Estimates, from a fitted model

# ML-estimated band-gap energy [eV]; ML-estimated incompressibility [GPa]; ML-estimated thermal conductivity [W/(m K)]
In1.57Ga0.43HgSe4 | 1.5 35.7 0.98
K0.99Cs0.01BrO3 | 5.2 18.6 1.18
Rb(AsS2)2 | 2.2 15.0 1.07
Ibam Cs2CdSe2 | 3.1 18.2 0.65
Y2Co3C6S6N8 | 3.0 31.1 3.09
BeCd4Hg5Te10 | 0.68 42.0 0.65
Ba0.95Sr0.05Cu2GeSe4 | 1.9 47.6 0.75
Ba4Bi6S13 | 1.2 34.9 0.68
HoAlS3 (Pnma, no. 62) | 3.2 82 1.48
Mg2.88Zn0.12B50C8 | 2.6 207 30.9
Cu0.98Li0.02GaGeS4 | 2.5 53 2.44
P21/c YbTeClO3 | 3.4 53 2.20
Ba4Ge3S9Br2 | 2.9 30.1 0.78
Ca2Mg5Ge8H2O24 | 5.3 107 3.07
CaFeSn2O6 | 2.0 162 4.34
Fe0.25Cd0.75P2C6N6 | 4.1 28.0 4.33
rhodium bromide | 1.5 23.5 1.96
SiAg2Se1.34S1.66 | 2.3 50.1 0.211
CaTl6O4 | 1.7 27.0 1.15
Ag3As0.6P0.4Se3 | 1.8 30.5 0.219
Li8ReN2F6 | 2.6 65 2.65
Na0.03Rb0.97FeF4 | 3.6 43.4 2.33
Zn5.25Be0.75Sb7 | 0.62 56 2.57
Y0.7Eu0.001V1.299O4 | 1.9 123 3.76